## a-Hf18.8Zr15.6Si2.8Lu2.8O22.2N37.7
ML-r²SCAN+rVV10 results
remark: a learned potential made the glass
modulus of elasticity: 156 GPa

## amorphous Al86Y8La6 oxynitride with 63% N
ML-r²SCAN+rVV10 results
remark: a learned potential made the glass
modulus of elasticity: 180 GPa

## a-Zn-Si-O (cation ratio Zn:Si = 65:35)
ML-r²SCAN+rVV10 results
remark: a learned potential made the glass
modulus of elasticity: 80 GPa

## hafnium-tantalum-arsenic metallic glass (59 at.% Hf, 20 at.% Ta and 21 at.% As)
ML-r²SCAN+rVV10 results
remark: a learned potential made the glass
modulus of elasticity: 124 GPa

## a-Zr-La-Si-O (cation ratio Zr:La:Si = 70:23:7)
ML-r²SCAN+rVV10 results
remark: a learned potential made the glass
modulus of elasticity: 117 GPa

## a-Si22Al14.7O57.6N5.7
ML-r²SCAN+rVV10 results
remark: a learned potential made the glass
modulus of elasticity: 102 GPa

## amorphous arsenic-antimony-selenium (18 at.% As, 29 at.% Sb and 53 at.% Se)
ML-r²SCAN+rVV10 results
remark: a learned potential made the glass
modulus of elasticity: 18.6 GPa

## amorphous germanium-tellurium-selenium (31 at.% Ge, 25 at.% Te and 44 at.% Se)
ML-r²SCAN+rVV10 results
remark: a learned potential made the glass
modulus of elasticity: 18.0 GPa